tetragonal Ni$_{4}$Ge$_{2}$N (I4/mmm, tetragonal) by ML-DFT-r2SCAN => ρ × λ (worst axis) 17.6 ×10⁻¹⁶ Ω m²
rhombohedral La$_{9}$Mg$_{2}$Al$_{3}$Sn$_{3}$ (R-3m, rhombohedral) by ML-DFT-r2SCAN => ρ × λ (worst axis) 54 ×10⁻¹⁶ Ω m²
rhombohedral YPt$_{8}$Pd$_{3}$ (R3m, rhombohedral) by ML-DFT-r2SCAN => ρ × λ (worst axis) 13.0 ×10⁻¹⁶ Ω m²
Zr5V2 (C2/c) by ML-DFT-r2SCAN => ρ × λ (worst axis) 36.8 ×10⁻¹⁶ Ω m²
Y6Al3Ga6NiPd7 (P4/mmm) by ML-DFT-r2SCAN => ρ × λ (worst axis) 28.0 ×10⁻¹⁶ Ω m²
trigonal TiFe$_{3}$Ga$_{2}$C$_{2}$ (P3m1, trigonal) by ML-DFT-r2SCAN => ρ × λ (worst axis) 72 ×10⁻¹⁶ Ω m²
Tb2Ga8CoRu3W (Pnc2) by ML-DFT-r2SCAN => ρ × λ (worst axis) 64 ×10⁻¹⁶ Ω m²
orthorhombic NaMgAu (Pnma, orthorhombic) by ML-DFT-r2SCAN => ρ × λ (worst axis) 19.8 ×10⁻¹⁶ Ω m²
tetragonal Ba$_{4}$InGaSb$_{5}$Au (P4/mmm, tetragonal) by ML-r2SCAN+rVV10 => ρ × λ (worst axis) 316 ×10⁻¹⁶ Ω m²
CoRh2Pb5 (Fmmm) by ML-DFT-r2SCAN => ρ × λ (worst axis) 33.3 ×10⁻¹⁶ Ω m²
CaLaPd2Ge2 (P-3m1) by ML-DFT-r2SCAN => ρ × λ (worst axis) 28.5 ×10⁻¹⁶ Ω m²
monoclinic Ca$_{3}$Pd$_{4}$Ga$_{2}$ (P2$_{1}$/m, monoclinic) by ML-DFT-r2SCAN => ρ × λ (worst axis) 31.3 ×10⁻¹⁶ Ω m²
tetragonal ordered Zr$_{0.2}$Ti$_{0.8}$Ir (P4/mmm, tetragonal) by ML-DFT-r2SCAN => ρ × λ (worst axis) 20.6 ×10⁻¹⁶ Ω m²
tetragonal TiNi$_{6}$Fe (P4/mmm, tetragonal) by ML-DFT-r2SCAN => ρ × λ (worst axis) 21.2 ×10⁻¹⁶ Ω m²
orthorhombic CaIrAg$_{4}$ (Cmcm, orthorhombic) by ML-DFT-r2SCAN => ρ × λ (worst axis) 25.1 ×10⁻¹⁶ Ω m²
tetragonal GdAuAl$_{5}$ (P4/mmm, tetragonal) by ML-DFT-r2SCAN => ρ × λ (worst axis) 38.5 ×10⁻¹⁶ Ω m²
tetragonal HfZn$_{2}$Al$_{5}$ (I4/mmm, tetragonal) by ML-DFT-r2SCAN => ρ × λ (worst axis) 16.3 ×10⁻¹⁶ Ω m²
monoclinic Zn$_{2}$MgRh$_{2}$ (C2/c, monoclinic) by ML-DFT-r2SCAN => ρ × λ (worst axis) 22.9 ×10⁻¹⁶ Ω m²
orthorhombic ZrScIn$_{3}$Cu$_{9}$Si$_{4}$ (Imm2, orthorhombic) by ML-DFT-r2SCAN => ρ × λ (worst axis) 31.6 ×10⁻¹⁶ Ω m²
rhombohedral SrLa$_{2}$In$_{5}$Sn$_{10}$Ir$_{3}$ (R3m, rhombohedral) by ML-DFT-r2SCAN => ρ × λ (worst axis) 60 ×10⁻¹⁶ Ω m²
monoclinic Au$_{5}$Ge$_{2}$Te$_{7}$ (C2, monoclinic) by ML-r2SCAN+rVV10 => ρ × λ (worst axis) 66 ×10⁻¹⁶ Ω m²
hexagonal Ti$_{6}$AuBi$_{2}$ (P-62m, hexagonal) by ML-DFT-r2SCAN => ρ × λ (worst axis) 75 ×10⁻¹⁶ Ω m²
La4ZnCo3Ge4 (P21/m) by ML-DFT-r2SCAN => ρ × λ (worst axis) 71 ×10⁻¹⁶ Ω m²
tetragonal TaV$_{2}$Pd (P4/mmm, tetragonal) by ML-DFT-r2SCAN => ρ × λ (worst axis) 16.6 ×10⁻¹⁶ Ω m²